Estimates, from a fitted model

# ML-estimated refractive index n; ML-estimated Young's modulus E [gigapascals]; ML-estimated highest phonon frequency [cm⁻¹]
CoTa1.7Nb0.3O6 = 2.3, 223, 891
Mg₀.₈Zn₀.₂O = 1.8, 274, 570
BaCl₂H₄Se₂ (C2/m) = 1.9, 21.0, 2289
Rb₃TlFeBr₆ = 1.8, 17.7, 191
Cs₃Ta₃H₄BrN₇ = 2.2, 60, 2304
K₃LaO₃ = 1.7, 49.3, 442
potassium hexafluorostannate(IV) (K₂SnF₆) = 1.4, 34.3, 576
Ba3MoS5Cl2 = 2.2, 39.8, 504